# Properties predicted by machine learning for real and hypothetical materials (not simulated directly)

We ran ML-r2SCAN meta-GGA on amorphous FeNbB (atomic ratio Fe:Nb:B = 50:9:41) (remark: a learned potential made the glass) and found that its ρ is 7.03 g/cm^3. When amorphous In–Si–Mg–O (26.3 at.% In, 7.2 at.% Si, 6.4 at.% Mg and 60.2 at.% O) is calculated with ML-r²SCAN+rVV10 (remark: a learned potential made the glass), the ρ is 5.64 g/cm^3. When amorphous AgGaTeSe (atomic ratio Ag:Ga:Te:Se = 36:13:38:13) is calculated with ML-r²SCAN+rVV10 (remark: a learned potential made the glass), the ρ is 6.75 g/cm^3. We ran ML-r²SCAN+rVV10 on amorphous B53Fe25Na22 oxide (remark: a learned potential made the glass) and found that its ρ is 2.78 g/cm^3.